Learned estimates of DFT results (not simulated directly):

Compound & Space group & Functional & Remark & Result \\
\hline
melt-quenched amorphous magnesium zirconium indium oxide (Zr/(Mg+Zr+In) = 0.36, In/(Mg+Zr+In) = 0.2) & - & ML-r2SCAN & a learned potential made the glass & zero-frequency dielectric constant 17.0 \\
amorphous As55Hf45 oxynitride with 37% N & - & ML-r²SCAN+rVV10 & a learned potential made the glass & ΔE$_{f}$ -2.04 eV/atom \\
CaTe3 & P-421m & ML-r²SCAN and r²SCAN+rVV10 & - & static dielectric constant 33.5 \\
WRu$_{6}$Mg$_{5}$ (130) & Cmmm, #65 & ML-RPBE & - & adsorption energy of atomic hydrogen at the GGA-RPBE level -0.78 eV \\
Cd$_{2}$Mn(PO$_{4}$)$_{2}$ & P-1, #2 & ML-r²SCAN+U & - & estimated E$_{g}$ 2.36 eV \\
ZrRhSi$_{2}$ & Pnma, #62 & ML-r2SCAN & - & intraband plasma frequency 2.74 eV \\
InGaSb (43.75% In)/AlGaSb (12.5% Al), (001) orientation, at the in-plane lattice constant of GaSb & - & ML-HSE06 with spin–orbit coupling & this method failed a lab check & CBO (Al$_{0.125}$Ga$_{0.875}$Sb relative to In$_{0.4375}$Ga$_{0.5625}$Sb) 0.19 eV \\
ScNbB$_{3}$ (061) & Cmcm, #63 & ML-r2SCAN & - & work function 3.95 eV \\
Be$_{2}$SiSe$_{4}$ (100) & I-4, #82 & ML-r²SCAN+rVV10 & - & E$_{vac}$ − E$_{VBM}$ 5.89 eV \\
SnAs$_{3}$RhS$_{7}$ & Pm, #6 & ML-r2SCAN & - & ε$_{∞}$ (r2SCAN) 10.0 \\
Li(110) on top of Hf-terminated orthorhombic perovskite-type SrHfO$_{3}$(101) & - & ML-r²SCAN+rVV10 with HSE06 band edges & - & electron Schottky barrier 1.03 eV \\
Bi(0001) on top of BaO-terminated cubic perovskite-type BaSnO$_{3}$(001) & - & ML-r²SCAN+rVV10 with HSE06 band edges & - & electron Schottky barrier 0.43 eV \\